Estimated by a model fitted to DFT

Calculations on FePd (101) [P4/mmm]/CaGe2O5 (100) [P-1] with estimated r2SCAN+rVV10 (remark: this method failed a lab check: work of separation) yield a work of separation of 1.01 J/m2.
With estimated r2SCAN+rVV10, we obtain for P63/mmc Zr2InN(0001) on Pnma SrIn2O4(100) (remark: this method failed a lab check: work of separation) a work of separation of 4.32 J/m2.
With estimated r2SCAN+rVV10, we obtain for CaAg (010) [Cmcm]/MnPd (001) [P4/mmm] a work of separation of 1.99 J/m2.
Calculations on TiO (001) [C2/m]/HfGe2 (001) [Cmcm] with estimated r2SCAN+rVV10 yield a work of separation of 2.2 J/m2.
With estimated r2SCAN+rVV10, we obtain for ZrTe3 (001) [P21/m]/ScSe (100) [Fm-3m] a work of separation of 1.04 J/m2.
With estimated r2SCAN+rVV10, we obtain for P63/mmc Cr2AlC(0001) on Pmmn RuB2(001) a work of separation of 4.14 J/m2.
Calculations on CrB (010) [Cmcm]/AlO2H (100) [Pnma] with estimated r2SCAN+rVV10 (remark: this method failed a lab check: work of separation) yield a work of separation of 1.07 J/m2.
With estimated r2SCAN+rVV10, we obtain for PdCoO2 (01-12) [R-3m]/In4Se3 (010) [Pnnm] (remark: this method failed a lab check: work of separation) a work of separation of 0.66 J/m2.
With estimated r2SCAN+rVV10, we obtain for VB2 (10-12) [P6/mmm]/Zr2Si (001) [I4/mcm] a work of separation of 4.37 J/m2.
With estimated r2SCAN+rVV10, we obtain for SnSe2 (0001) [P-3m1]/SrHfO3 (001) [Pnma] a work of separation of 0.36 J/m2.
Calculations on LaZn5 (11-21) [P6/mmm]/GeO2 (110) [P42/mnm] with estimated r2SCAN+rVV10 (remark: this method failed a lab check: work of separation) yield a work of separation of 1.64 J/m2.
With estimated r2SCAN+rVV10, we obtain for LaGa2 (10-12) [P6/mmm]/V2AlC (10-10) [P63/mmc] a work of separation of 1.65 J/m2.
Calculations on Fdd2 PtF4(010) on I41/amd ScPO4(110) with estimated r2SCAN+rVV10 yield a work of separation of 0.92 J/m2.
With estimated r2SCAN+rVV10, we obtain for the YB-terminated YB2 (11−21) (aluminium diboride type)/Ce (111) interface (remark: this method has passed no lab check, and failed one on pairs that react) a work of separation of 2.71 J/m2.
Calculations on ZrSe3 (101) [P21/m]/BaO (100) [Fm-3m] with estimated r2SCAN+rVV10 yield a work of separation of 0.5 J/m2.
With estimated r2SCAN+rVV10, we obtain for the Si3N4 (0001) (β-silicon nitride structure)/Ir (001) interface (remark: this method failed its lab check) a work of separation of 2.8 J/m2.
Calculations on W5Si3 (110) [I4/mcm]/In (001) [I4/mmm] with estimated r2SCAN+rVV10 yield a work of separation of 2.39 J/m2.
Calculations on the SrO (001) (rock salt type)/Mo (110) interface with estimated r2SCAN+rVV10 (remark: this method failed a lab check: a work of adhesion's change between two substrates) yield a work of separation of 1.14 J/m2.
Calculations on ZrO2 (100) [Pca21]/HoN (100) [Fm-3m] with estimated r2SCAN+rVV10 yield a work of separation of 1.65 J/m2.
With estimated r2SCAN+rVV10, we obtain for Zr(0001) on ZrSi(210) (FeB structure) (remark: this method has passed no lab check, and failed one on pairs that react) a work of separation of 3.59 J/m2.
With estimated r2SCAN+rVV10, we obtain for Ag (100) [Fm-3m]/PtGeSe (100) [Pca21] (remark: this method failed a lab check: work of separation) a work of separation of 1.61 J/m2.
With estimated r2SCAN+rVV10, we obtain for Mg(0001) on SrMoO4(112) (scheelite structure) (remark: this method failed a lab check: a work of adhesion's change between two substrates) a work of separation of 0.71 J/m2.
With estimated r2SCAN+rVV10, we obtain for Pm-3m KMgF3(110) on P42/mnm ZnF2(110) a work of separation of 1.04 J/m2.
Calculations on Ca (111) [Fm-3m]/TiSi2 (021) [Cmcm] with estimated r2SCAN+rVV10 yield a work of separation of 2.28 J/m2.
With estimated r2SCAN+rVV10, we obtain for Pa (110) [I4/mmm]/TaNi3 (001) [Pmmn] a work of separation of 4.47 J/m2.
Calculations on TeO3 (0001) [R-3c]/LiOH (001) [P4/nmm] with estimated r2SCAN+rVV10 yield a work of separation of 0.48 J/m2.
With estimated r2SCAN+rVV10, we obtain for Au (111) [Fm-3m]/Ta2Si (112) [I4/mcm] a work of separation of 3.25 J/m2.
With estimated r2SCAN+rVV10, we obtain for RuIn3 (001) [P42/mnm]/Zn3Mo2O9 (101) [P21/m] a work of separation of 0.98 J/m2.
Calculations on TaIr3 (111) [Pm-3m]/Mg2Sn (110) [Fm-3m] with estimated r2SCAN+rVV10 (remark: this method failed a lab check: work of separation) yield a work of separation of 2.78 J/m2.
With estimated r2SCAN+rVV10, we obtain for Ta2Te3 (20-1) [C2/m]/RuO2 (100) [P42/mnm] a work of separation of 0.32 J/m2.
With estimated r2SCAN+rVV10, we obtain for R-3 MgPdF6(01-12) on P-3m1 TiS2(0001) a work of separation of 0.25 J/m2.
With estimated r2SCAN+rVV10, we obtain for TiSb2 (110) [I4/mcm]/CaTe (100) [Fm-3m] (remark: this method failed a lab check: work of separation) a work of separation of 0.46 J/m2.